Rough figures, taken from calculations and perturbed at random

{"formula": "α-quartz SiO2", "sg": "P3221", "case": "S on O's site", "xc": "approximate DFT-HSE06", "remark": "S_O(+2) may not be converged; the host may rearrange around S_O(+2)", "charge-state transition level (2+/+) referenced to the VBM [eV]": 0.04}
{"formula": "2H-tungsten(IV) selenide", "sg": "P6₃/mmc, #194", "case": "substitutional Re impurity at the W site neighboring a substitutional Cl impurity at the Se site", "xc": "approximate DFT-HSE06", "charge-state transition level (2+/+) referenced to the VBM [eV]": -0.15}
{"formula": "4H-carborundum", "case": "substitutional P impurity at the C site neighboring a substitutional F impurity at the C site", "xc": "approximate DFT-HSE06", "remark": "F_C–P_C(+4) may not be converged", "charge-state transition level (4+/2+) referenced to the VBM [eV]": -0.02}
{"formula": "monoclinic hafnium(IV) oxide", "case": "F interstitial neighboring a substitutional Ba impurity at the Hf site", "xc": "approximate DFT-HSE06", "remark": "Ba_Hf–F_i can rearrange into a lower defect", "charge-state transition level (0/-) referenced to the VBM [eV]": 0.59}
{"formula": "wurtzite gallium mononitride", "sg": "P6₃mc, #186", "case": "N vacancy defect neighboring a substitutional P impurity at the N site", "xc": "approximate DFT-HSE06", "charge-state transition level (0/-) referenced to the VBM [eV]": 3.32}
{"formula": "monoclinic ZrO2", "sg": "P21/c", "case": "Ca on Zr's site next to La on Zr's site", "xc": "approximate DFT-HSE06", "remark": "the host may rearrange around Ca_Zr–La_Zr(0); the host may rearrange around Ca_Zr–La_Zr(-1)", "charge-state transition level (0/-) referenced to the VBM [eV]": 0.82}
{"formula": "diamond-cubic germanium", "sg": "Fd3̄m, #227", "case": "substitutional N neighboring substitutional In", "xc": "approximate DFT-HSE06", "charge-state transition level (0/-) referenced to the VBM [eV]": 0.4}
{"formula": "cassiterite (tin(IV) oxide)", "case": "Sn vacancy defect neighboring a substitutional F impurity at the O site", "xc": "approximate DFT-HSE06", "remark": "F_O–v_Sn(+2) can rearrange into a lower defect; the host may rearrange around F_O–v_Sn(+2); a lower state of F_O–v_Sn(+2) may be missing; the host may rearrange around F_O–v_Sn(+1); F_O–v_Sn can rearrange into a lower defect", "charge-state transition level (2+/+) referenced to the VBM [eV]": 1.14}
{"formula": "alpha-quartz germanium(IV) oxide", "case": "substitutional S impurity at the O site", "xc": "approximate DFT-HSE06", "charge-state transition level (+/0) referenced to the VBM [eV]": 1.34}
{"formula": "wurtzite aluminium nitride", "case": "substitutional Zn impurity at the Al site neighboring a substitutional O impurity at the N site", "xc": "approximate DFT-HSE06", "remark": "at or just beyond a band edge in HSE06", "charge-state transition level (0/2-) referenced to the VBM [eV]": 5.74}
{"formula": "HfZrO4", "sg": "Pc", "case": "N on O's site next to Y on Zr's site, an ordered alloy", "xc": "approximate DFT-HSE06", "remark": "the host may rearrange around N_O–Y_Zr(+6); N_O–Y_Zr(+6) may not be converged; the host may rearrange around N_O–Y_Zr(+4); N_O–Y_Zr(+4) may not be converged", "charge-state transition level (6+/4+) referenced to the VBM [eV]": 0.64}
{"formula": "sapphire (aluminum(III) oxide)", "case": "substitutional Ge impurity at the Al site neighboring a substitutional Ca impurity at the Al site", "xc": "approximate DFT-HSE06", "charge-state transition level (2+/+) referenced to the VBM [eV]": 0.76}
{"formula": "B1 magnesium monoxide", "case": "H interstitial neighboring a substitutional Sc impurity at the Mg site", "xc": "approximate DFT-HSE06", "remark": "at or just beyond a band edge in HSE06", "charge-state transition level (0/-) referenced to the VBM [eV]": 7.04}
{"formula": "hexagonal lanthanum sesquioxide", "sg": "P3̄m1, #164", "case": "substitutional Zr impurity at the La site neighboring a substitutional F impurity at the O site", "xc": "approximate DFT-HSE06", "remark": "a level of F_O–Zr_La(-2) may be missing", "charge-state transition level (-/2-) referenced to the VBM [eV]": 5.52}
{"formula": "beta-trisilicon tetranitride", "sg": "P6₃/m, #176", "case": "substitutional B impurity at the Si site neighboring a substitutional Al impurity at the Si site", "xc": "approximate DFT-HSE06", "charge-state transition level (0/-) referenced to the VBM [eV]": 0.45}
{"formula": "monoclinic gallium sesquioxide", "case": "substitutional S impurity at the O site neighboring a substitutional Cl impurity at the O site", "xc": "approximate DFT-HSE06", "remark": "Cl_O–S_O(+5) may not be converged", "charge-state transition level (5+/3+) referenced to the VBM [eV]": 0.79}
{"formula": "indium gallium zinc oxide (InGaZnO₄)", "sg": "P2/m, #10", "case": "substitutional Li impurity at the Zn site neighboring a substitutional Al impurity at the Ga site, chemically ordered alloy", "xc": "approximate DFT-HSE06", "charge-state transition level (0/-) referenced to the VBM [eV]": 0.46}
{"formula": "bixbyite diindium trioxide", "case": "In vacancy defect neighboring a substitutional F impurity at the O site", "xc": "approximate DFT-HSE06", "remark": "the host may rearrange around F_O–v_In(+2); the host may rearrange around F_O–v_In(+1)", "charge-state transition level (2+/+) referenced to the VBM [eV]": 0.77}
{"formula": "zinc-blende gallium monoarsenide", "case": "Li interstitial neighboring a substitutional N impurity at the As site", "xc": "approximate DFT-HSE06", "remark": "the host may rearrange around N_As–Li_i(-1)", "charge-state transition level (+/-) referenced to the VBM [eV]": 1.4}
{"formula": "zinc-blende Si₀.₅Ge₀.₅", "case": "H interstitial neighboring a substitutional C impurity at the Si site, chemically ordered alloy", "xc": "approximate DFT-HSE06", "remark": "C_Si–H_i(-1) can rearrange into a lower defect; C_Si–H_i can rearrange into a lower defect", "charge-state transition level (0/-) referenced to the VBM [eV]": 0.86}
{"formula": "hexagonal boron nitride", "case": "substitutional O impurity at the N site neighboring a substitutional C impurity at the B site", "xc": "approximate DFT-HSE06", "charge-state transition level (0/-) referenced to the VBM [eV]": 5.48}